Surrogate-model predictions

At the ML-predicted r²SCAN+rVV10 level, cubic ZnS(110) with a monoclinic Pd₇Se₂(001) overlayer (remark: this method failed a lab check: work of separation) shows an ideal work of separation (W_sep) of 1.21 J m⁻².
At the ML-predicted r²SCAN+rVV10 level, tetragonal ScVO₄(101) with an orthorhombic Ni₂Si(101) overlayer (remark: this method failed a lab check: work of separation) shows an ideal work of separation (W_sep) of 1.12 J m⁻².
According to ML-predicted r²SCAN+rVV10, Fd-3m LaRh2(110) on P21/c Ba2TiO4(10-1) (remark: this method failed a lab check: work of separation) has an ideal work of separation (W_sep) of 1.37 J m⁻².
At the ML-predicted r²SCAN+rVV10 level, Pm-3m Cu3Au(100) on Fm-3m Rh(110) shows an ideal work of separation (W_sep) of 4.33 J m⁻².
According to ML-predicted r²SCAN+rVV10, marcasite-type OsSb₂(010) with a tetragonal AgInSe₂(110) overlayer has an ideal work of separation (W_sep) of 1.05 J m⁻².
At the ML-predicted r²SCAN+rVV10 level, cubic SrCl₂(111) with a hexagonal YCu₅(0001) overlayer (remark: this method failed a lab check: work of separation) shows an ideal work of separation (W_sep) of 0.78 J m⁻².
According to ML-predicted r²SCAN+rVV10, P-6m2 NbN(10-10) on Fd-3m Ge(100) (remark: this method failed a lab check: work of separation) has an ideal work of separation (W_sep) of 1.58 J m⁻².
According to ML-predicted r²SCAN+rVV10, Li(110)/Y₂Si₂O₇(111) (remark: this method failed a lab check: a work of adhesion's change between two substrates) has a separation work of 1.28 J m⁻².
At the ML-predicted r²SCAN+rVV10 level, hexagonal LiPd(101̄0) with a tetragonal Mo₂N(100) overlayer shows an ideal work of separation (W_sep) of 3.02 J m⁻².
At the ML-predicted r²SCAN+rVV10 level, Fm-3m Pt(100) on P6/mmm LaGa2(0001) shows an ideal work of separation (W_sep) of 4.45 J m⁻².
At the ML-predicted r²SCAN+rVV10 level, Fm-3m Li2Te(111) on R-3m SmSI(0001) shows an ideal work of separation (W_sep) of 0.32 J m⁻².
At the ML-predicted r²SCAN+rVV10 level, Ti(0001) on TaC(001) (rock salt structure) (remark: this method has passed no lab check, and failed one on pairs that react) shows a separation work of 3.95 J m⁻².
At the ML-predicted r²SCAN+rVV10 level, zircon GdVO₄(100) with an orthorhombic Mo₂C(101) overlayer (remark: this method failed a lab check: work of separation) shows an ideal work of separation (W_sep) of 1.68 J m⁻².
At the ML-predicted r²SCAN+rVV10 level, hexagonal Zr(0001) with a cubic Ir(100) overlayer shows an ideal work of separation (W_sep) of 6.78 J m⁻².
At the ML-predicted r²SCAN+rVV10 level, Pm-3n Nb3Ge(110) on Fm-3m NiSi2(110) shows an ideal work of separation (W_sep) of 4.01 J m⁻².
At the ML-predicted r²SCAN+rVV10 level, rhombohedral Ti₂O₃(0001) with a tetragonal CoPt(001) overlayer shows an ideal work of separation (W_sep) of 2.58 J m⁻².